These calculated values have been blurred a little, so none is exact.

With the approximate DFT (r2SCAN) functional, the Em (3D) for diffusion of gold-site tungsten via gold vacancies in Au (gold) (#225, fcc) works out to about 1.28 eV.
Using approximate DFT (r2SCAN), we find that the Em (3D) for diffusion of titanium-site vanadium via titanium vacancies in TiC (titanium carbide) (#225, rock-salt) (remark: The search reached its limit of time before it had tried every likely hop, so a lower path is likelier than usual; The C atoms round a vacancy of Ti can bond to each other in many ways, of which a search meets only some) is about 5.52 eV.
The entry for F_i diffusion in SnO2 (tin dioxide) (#136, rutile, 1- charge state) records the approximate hybrid DFT (HSE06) energy barrier for migration along [0 0 1] as about 0.54 eV.
The approximate hybrid DFT (HSE06) value of the Em in the (0 0 1) plane for Ru_i diffusion in WS2 (tungsten disulfide) (#194, bulk 2H, neutral charge state, unpaired electrons: 2) is about 0.65 eV.
Checked the approximate DFT (r2SCAN) Em in the (0 0 1) plane for Ta_i diffusion in BeO (beryllium oxide) (#186, wurtzite, 5+ charge state) (remark: r2SCAN's barrier changed by +0.32 eV from the smaller supercell to the larger, so it may not be converged in the cell's size; In r2SCAN another form that isn't compact lies up to 0.2 eV below the one that the barrier counts from) and got about 2.04 eV.
For diffusion of zinc-site cadmium via zinc vacancies in ZnSe (zinc selenide) (#216, zinc-blende, 2- charge state), the Em (3D) at the approximate hybrid DFT (HSE06) level of theory is about 1.11 eV.
The table lists the approximate hybrid DFT (HSE06) Em (3D) for diffusion of oxygen-site carbon via oxygen vacancies in Y3Al5O12 (YAG) (#230, garnet, neutral charge state) as 3.09 eV.
The Em (3D) for diffusion of gallium-site indium via gallium vacancies in GaP (gallium phosphide) (#216, zinc-blende, 3- charge state) (remark: The r2SCAN search in 216 sites also met a path whose top is at only about 2.1 eV), according to approximate hybrid DFT (HSE06), is 2.27 eV.
For the Em (3D) of N_i diffusion in GaSb (gallium antimonide) (#216, zinc-blende, neutral charge state, unpaired electrons: 1) (remark: The search reached its limit of time before it had tried every likely hop, so a lower path is likelier than usual; The final single points moved r2SCAN's barrier by +0.23 eV, so it depends on the k-points, or on which electronic state a run finds), approximate DFT (r2SCAN) yields about 0.53 eV.
